To the reader: each result here is what a machine-learned model estimates the named functional would give, not a calculation or measurement. Some random noise has been added.

In this work, the Eb (neutral defects, positive if bound) for Au on Zn's site next to Fe on Zn's site in ZnTe (F-43m) at the ML-estimated HSE level is 2.2 eV.
For Br_O–Cl_O in red copper oxide (Pn-3m, #224), we find the ML-estimated HSE E_bind for neutral pair from neutral constituents (> 0 is attractive) to be 0.40 eV.
The pairing energy (positive = bound) for neutral pair from neutral constituents that ML-estimated HSE assigns to the Bi(O)–Vac(O) center in rhombohedral lanthanum aluminate is about 4.2 eV.
In this work, the binding energy (positive if they attract) (between neutral defects) for C on B's site next to interstitial S in BN (F-43m) at the ML-estimated HSE level is about 4.4 eV.
